Estimated by a model fitted to DFT

Compound & Method & Remark & Work of separation [J/m²] \\
\hline
lithium chloride (110) with a cerium(111) overlayer & ML-r2SCAN+rVV10 & this method failed a lab check: a work of adhesion's change between two substrates & 0.71 \\
P63/mcm Sc5Ge3(10-10) on P63/mmc Al5C3N(0001) & ML-r2SCAN+rVV10 & this method failed a lab check: work of separation & 1.69 \\
P-3m1 PtSe2(0001) on R-3m B(10-11) & ML-r2SCAN+rVV10 & this method failed a lab check: work of separation & 1.66 \\
TaNi$_3$(010)/BaMg$_2$P$_2$(10-11) & ML-r2SCAN+rVV10 & this method failed a lab check: work of separation & 2.26 \\